Machine-learning estimates:

We ran ML-r2SCAN on HgBa₂As₂ [Ibca] and found that its net magnetic moment is 0.000 μB/atom.
When CoCr₂₄Zn₃Se₄ [Pbam] is calculated with ML-r2SCAN, the interband ε2 (3 eV) is 20.3.
When Ca₃SbO₆ [R3̄] is calculated with ML-r2SCAN, the volume is 14.4 Å³/atom.
We ran ML-r²SCAN+U shifted to the HSE06 gap on SnTiO₄ [I4₁md] and found that its refractive index at long wavelengths is 2.19.